Approximate values from a learned model for materials that may not exist:

At the ML-r²SCAN+rVV10 with HSE06 band edges level, K(110) on TiO2-ended BaTiO3(001) (cubic perovskite structure) shows an electron barrier height of -0.3 eV. At the ML-r²SCAN+rVV10 with HSE06 band edges level, Ga(010) on Y2SiO5(001) (X2 oxyorthosilicate structure) shows an electron barrier height of 3.0 eV. According to ML-r²SCAN+rVV10 with HSE06 band edges, RuAl(110) on SrMoO4(001) (scheelite structure) has an electron barrier height of 0.9 eV. At the ML-r²SCAN+rVV10 with HSE06 band edges level, CuAu(101)/LiYF4(101) (scheelite type) shows an electron barrier height of 4.5 eV. At the ML-r²SCAN+rVV10 with HSE06 band edges level, Pt(001) on MgO(001) (rock salt structure) shows an electron barrier height of 4.2 eV. At the ML-r²SCAN+rVV10 with HSE06 band edges level, Pt(111)/BeO(11−20) (wurtzite type) shows an electron barrier height of 6.0 eV. According to ML-r²SCAN+rVV10 with HSE06 band edges, Ir(111)/In2O3(01−12) (corundum structure) has an electron barrier height of 0.2 eV. According to ML-r²SCAN+rVV10 with HSE06 band edges, CuPd(110)/Na2O(110) (antifluorite type) has an electron barrier height of 1.2 eV. According to ML-r²SCAN+rVV10 with HSE06 band edges, In(101)/CuAlO2(01−12) (delafossite type) has an electron barrier height of 1.3 eV. At the ML-r²SCAN+rVV10 with HSE06 band edges level, Sb(0001) on ZrO2(001) (tetragonal zirconia structure) shows an electron barrier height of 1.4 eV. At the ML-r²SCAN+rVV10 with HSE06 band edges level, TiAl(101)/BaSO4(001) (baryte type) shows an electron barrier height of 3.0 eV. At the ML-r²SCAN+rVV10 with HSE06 band edges level, TiN(001) on ZrO2(101) (tetragonal zirconia structure) shows an electron barrier height of 1.1 eV. According to ML-r²SCAN+rVV10 with HSE06 band edges, Sb(0001)/Li2SiO3(100) (lithium metasilicate type) has an electron barrier height of 4.4 eV. According to ML-r²SCAN+rVV10 with HSE06 band edges, Zn(0001)/TiO2(110) (rutile structure) has an electron barrier height of 0.5 eV. At the ML-r²SCAN+rVV10 with HSE06 band edges level, Ga(010) on CdF2(111) (fluorite structure) shows an electron barrier height of 0.3 eV. At the ML-r²SCAN+rVV10 with HSE06 band edges level, Sn(100)/LiTaO3(11−20) (lithium niobate type) shows an electron barrier height of 1.0 eV. According to ML-r²SCAN+rVV10 with HSE06 band edges, CuAu(101)/CaO(110) (rock salt type) has an electron barrier height of 2.5 eV. According to ML-r²SCAN+rVV10 with HSE06 band edges, Os(0001)/InTaO4(−111) (wolframite type) has an electron barrier height of 2.2 eV. At the ML-r²SCAN+rVV10 with HSE06 band edges level, Au(001)/YPO4(100) (zircon type) shows an electron barrier height of 4.2 eV. According to ML-r²SCAN+rVV10 with HSE06 band edges, TiAl(101)/Si-terminated La2SiO5(010) (X1 oxyorthosilicate type) has an electron barrier height of 1.6 eV. At the ML-r²SCAN+rVV10 with HSE06 band edges level, K(110)/ZrO2(100) (polar orthorhombic hafnia structure) shows an electron barrier height of 0.6 eV. At the ML-r²SCAN+rVV10 with HSE06 band edges level, Cd(0001)/ThO2(110) (fluorite type) shows an electron barrier height of 2.9 eV. According to ML-r²SCAN+rVV10 with HSE06 band edges, Pb(111)/ZnF2(110) (rutile type) has an electron barrier height of 0.6 eV. According to ML-r²SCAN+rVV10 with HSE06 band edges, Ni(111)/SiC(110) (zinc blende structure) has an electron barrier height of 0.7 eV. According to ML-r²SCAN+rVV10 with HSE06 band edges, Al(111)/Li2SiO3(100) (lithium metasilicate type) has an electron barrier height of 2.5 eV. According to ML-r²SCAN+rVV10 with HSE06 band edges, Sn(100)/MgCO3(10−14) (calcite type) has an electron barrier height of 2.7 eV. At the ML-r²SCAN+rVV10 with HSE06 band edges level, Zr(0001)/Si2N2O(010) (sinoite type) shows an electron barrier height of 3.4 eV. At the ML-r²SCAN+rVV10 with HSE06 band edges level, CoAl(110)/ZrO2(110) (polar orthorhombic hafnia structure) shows an electron barrier height of 1.9 eV. According to ML-r²SCAN+rVV10 with HSE06 band edges, Ga(010) on Sr-ended SrHfO3(010) (orthorhombic perovskite structure) has an electron barrier height of 2.0 eV. At the ML-r²SCAN+rVV10 with HSE06 band edges level, Pd(001) on TiO2(101) (rutile structure) shows an electron barrier height of 0.8 eV. At the ML-r²SCAN+rVV10 with HSE06 band edges level, Mo(110)/MgCO3(10−14) (calcite type) shows an electron barrier height of 2.3 eV. At the ML-r²SCAN+rVV10 with HSE06 band edges level, Pd(001)/HfO2(001) (tetragonal zirconia structure) shows an electron barrier height of 2.3 eV.